Surrogate-model predictions

cubic TiTc(111) deposited on cubic nickel monoaluminide (110) | surrogate r²SCAN+rVV10 | work of separation: 3.63 J m-2
monoclinic Pd5B2(100) deposited on trigonal ditantalum nitride (10-10) | surrogate r²SCAN+rVV10 | work of separation: 4.15 J m-2
titanium nitride (001)/molybdenum dioxide (010) interface | surrogate r²SCAN+rVV10 (remark: this method has passed no lab check, and failed one on pairs that react) | work of separation: 1.71 J m-2
tetragonal Rb2HgO2(101) deposited on orthorhombic dysprosium chloride (001) | surrogate r²SCAN+rVV10 | work of separation: 0.27 J m-2
cubic titanium carbide (100) deposited on hexagonal zirconium diboride (10-11) | surrogate r²SCAN+rVV10 | work of separation: 2.93 J m-2
hexagonal rhenium(10-11) deposited on rhombohedral barium hexafluorogermanate (10-10) | surrogate r²SCAN+rVV10 (remark: this method failed a lab check: work of separation) | work of separation: 0.58 J m-2
P63/mmc Sr(10-10) on Fm-3m RbBr(100) | surrogate r²SCAN+rVV10 (remark: this method failed a lab check: work of separation) | work of separation: 0.23 J m-2
hexagonal hafnium(0001) deposited on tetragonal copper indium sulfide (101) | surrogate r²SCAN+rVV10 (remark: this method failed a lab check: work of separation) | work of separation: 3.19 J m-2
chromium(110)/yttrium phosphate (100) interface | surrogate r²SCAN+rVV10 (remark: this method failed a lab check: a work of adhesion's change between two substrates) | work of separation: 1.18 J m-2
I4/mmm WSi2(101) on Fm-3m NbN(100) | surrogate r²SCAN+rVV10 | work of separation: 2.46 J m-2
Fm-3m Al(111) on P-62m CaP(10-10) | surrogate r²SCAN+rVV10 (remark: this method failed a lab check: work of separation) | work of separation: 1.27 J m-2
chromium(110)/vanadium monoboride (101) interface | surrogate r²SCAN+rVV10 (remark: this method has passed no lab check, and failed one on pairs that react) | work of separation: 4.41 J m-2
Al(111) on Sb2O3(100) (valentinite structure) | surrogate r²SCAN+rVV10 (remark: this method failed a lab check: a work of adhesion's change between two substrates) | work of separation: 0.27 J m-2
I4/mcm Ta2Si(101) on P4mm BaTiO3(210) | surrogate r²SCAN+rVV10 (remark: this method failed a lab check: work of separation) | work of separation: 2.32 J m-2
rhombohedral bismuth(0001) deposited on cubic TmMg(110) | surrogate r²SCAN+rVV10 | work of separation: 1.48 J m-2
cubic vanadium dihydride (111) deposited on cubic boron nitride (100) | surrogate r²SCAN+rVV10 (remark: this method failed a lab check: work of separation) | work of separation: 2.36 J m-2
orthorhombic germanium monosulfide (100) deposited on orthorhombic Te2SO7(110) | surrogate r²SCAN+rVV10 | work of separation: 0.32 J m-2
tetragonal yttrium tetraboride (100) deposited on trigonal SrMg2Sb2(0001) | surrogate r²SCAN+rVV10 (remark: this method failed a lab check: work of separation) | work of separation: 1.6 J m-2
cubic YIr2(110) deposited on cubic indium arsenide (110) | surrogate r²SCAN+rVV10 (remark: this method failed a lab check: work of separation) | work of separation: 2.4 J m-2
tetragonal Gd2BiO2(103) deposited on hexagonal titanium(0001) | surrogate r²SCAN+rVV10 | work of separation: 2.9 J m-2
hexagonal rhodium monotelluride (10-10) deposited on orthorhombic InGaN2(100) [wurtzite (11-20)] | surrogate r²SCAN+rVV10 (remark: this method failed a lab check: work of separation) | work of separation: 0.65 J m-2
cubic HfRu(100) deposited on orthorhombic strontium pyroniobate (010) | surrogate r²SCAN+rVV10 (remark: this method failed a lab check: work of separation) | work of separation: 2.73 J m-2
cubic VRh3(111) deposited on hexagonal tantalum disilicide (0001) | surrogate r²SCAN+rVV10 | work of separation: 5.39 J m-2
tetragonal NbGa3(112) deposited on orthorhombic nickel monosilicide (001) | surrogate r²SCAN+rVV10 | work of separation: 2.82 J m-2
hexagonal titanium(0001) deposited on cubic NbIr3(100) | surrogate r²SCAN+rVV10 | work of separation: 6.68 J m-2
tetragonal niobium arsenide (101) deposited on cubic vanadium dihydride (111) | surrogate r²SCAN+rVV10 | work of separation: 2.12 J m-2
CuAu(101)/zinc metatitanate (0001) interface | surrogate r²SCAN+rVV10 (remark: this method failed a lab check: a work of adhesion's change between two substrates) | work of separation: 1.02 J m-2
hexagonal V2GaC(10-10) deposited on cubic gallium antimonide (100) | surrogate r²SCAN+rVV10 (remark: this method failed a lab check: work of separation) | work of separation: 1.35 J m-2
tetragonal trinickel phosphide (110) deposited on tetragonal strontium hydride chloride (001) | surrogate r²SCAN+rVV10 (remark: this method failed a lab check: work of separation) | work of separation: 0.45 J m-2
tetragonal dimolybdenum nitride (001) deposited on cubic LaMg2(100) | surrogate r²SCAN+rVV10 | work of separation: 2.76 J m-2
monoclinic tantalum ditelluride (20-1) deposited on tetragonal Nb5Ge3(110) | surrogate r²SCAN+rVV10 | work of separation: 1.75 J m-2
hexagonal rhenium(10-10) deposited on hexagonal dysprosium(0001) | surrogate r²SCAN+rVV10 | work of separation: 4.02 J m-2